Machine-learning estimates, not calculations

1. fcc copper, vacancy-mediated phosphorus diffusion on the copper sublattice: surrogate r2SCAN migration barrier 0.89 eV
2. 3C-silicon carbide (space group F-43m, no. 216), sodium interstitial defect paired with palladium incorporated on the silicon sublattice: ML-predicted HSE06 pairing energy (Pd_Si[-1] + Na_i[+1] → (Pd_Si–Na_i)[0], isolated defects minus complex) 0.82 eV
3. InGaZnO4 (IGZO) (space group P2/m, no. 10), lithium incorporated on the gallium sublattice paired with iron incorporated on the zinc sublattice, chemically ordered alloy: ML-predicted HSE06 pairing energy (Fe_Zn[+1] + Li_Ga[-2] → (Fe_Zn–Li_Ga)[-1], isolated defects minus complex) 0.91 eV
4. cubic diamond (carbon), potassium interstitial defect paired with substitutional aluminum: surrogate HSE06 pairing energy (neutral defects, isolated defects minus complex) 5.68 eV
5. bixbyite indium sesquioxide, iron incorporated on the indium sublattice paired with calcium incorporated on the indium sublattice: ML-predicted HSE06 pairing energy (neutral defects, isolated defects minus complex) 0.61 eV
6. monoclinic hafnium dioxide, calcium incorporated on the hafnium sublattice paired with calcium incorporated on the hafnium sublattice: ML-estimated HSE06 pairing energy (Ca_Hf[-2] + Ca_Hf[0] → (Ca_Hf–Ca_Hf)[-2], isolated defects minus complex) 0.86 eV
7. 2H-molybdenum(IV) sulfide, silicon incorporated on the sulfur sublattice paired with hafnium incorporated on the molybdenum sublattice: ML-predicted HSE06 pairing energy (Hf_Mo[0] + Si_S[0] → (Hf_Mo–Si_S)[0], isolated defects minus complex) 0.58 eV
8. θ-aluminium oxide, interstitial tantalum (Ta_i) diffusion, singly positive: surrogate r2SCAN migration barrier 0.95 eV
9. cubic zinc(II) sulfide, zinc vacancy defect paired with beryllium incorporated on the zinc sublattice: estimated HSE06 pairing energy (neutral defects, isolated defects minus complex) 0.28 eV
10. beta-gallia, cadmium incorporated on the gallium sublattice paired with arsenic incorporated on the gallium sublattice: ML-predicted HSE06 pairing energy (As_Ga[+2] + Cd_Ga[0] → (As_Ga–Cd_Ga)[+2], isolated defects minus complex) 0.4 eV
11. h-boron nitride, tungsten incorporated on the boron sublattice paired with silicon incorporated on the boron sublattice: estimated HSE06 pairing energy (Si_B[0] + W_B[+1] → (Si_B–W_B)[+1], isolated defects minus complex) 0.72 eV
12. germanium-I, substitutional tellurium paired with substitutional palladium: ML-predicted HSE06 (remark: shallow levels aren't counted) ε(+1/+2) − E_v 0.01 eV
13. zinc-blende GaP (space group F-43m), Al on Ga's site next to Sn on Ga's site: surrogate HSE06 pairing energy (Fermi energy at the conduction band edge, isolated defects minus complex) 0.02 eV
14. diamond cubic Si (space group Fd-3m), interstitial Fe next to interstitial Mn: ML-predicted HSE06 (remark: shallow levels aren't counted) ε(+1/+2) − E_v 0.34 eV
15. wurtzite aluminum nitride, yttrium incorporated on the aluminum sublattice paired with tungsten incorporated on the aluminum sublattice: surrogate HSE06 (remark: shallow levels aren't counted) ε(-2/-1) − E_v 5.35 eV
16. ZrSiO4 (zirconium orthosilicate) (space group I4_1/amd, no. 141), hydrogen interstitial defect paired with a carbon interstitial defect: estimated HSE06 (remark: shallow levels aren't counted) ε(+1/+3) − E_v 2.5 eV